Estimates for ideal, clean interfaces

According to estimated r²SCAN+rVV10, Immm Li2PdO2(001) on Ama2 Sr2GeSe4(010) has an interface separation energy of 0.53 J/m2.
According to estimated r²SCAN+rVV10, P6/mmm ScB2(11-20) on Pm-3m TbHg(100) has an interface separation energy of 2.99 J/m2.
At the estimated r²SCAN+rVV10 level, a tetragonal AuBr(001)/tetragonal CuAlTe₂(110) junction shows an interface separation energy of 0.25 J/m2.
At the estimated r²SCAN+rVV10 level, a cubic ZrRu(100)/orthorhombic MgB₄(001) junction (remark: this method failed a lab check: work of separation) shows an interface separation energy of 4.31 J/m2.
According to estimated r²SCAN+rVV10, a cubic Na₂Se(110)/SiO₂(001) (P4₁2₁2) junction has an interface separation energy of 1.66 J/m2.
At the estimated r²SCAN+rVV10 level, a cubic HfN(100)/orthorhombic BaAg₂(011) junction shows an interface separation energy of 1.23 J/m2.
At the estimated r²SCAN+rVV10 level, I-42d AgAlS2(103) on R3m BaTiO3(11-20) shows an interface separation energy of 1.22 J/m2.
According to estimated r²SCAN+rVV10, Pnma NiGe(011) on P-3m1 ZrTe2(0001) has an interface separation energy of 0.55 J/m2.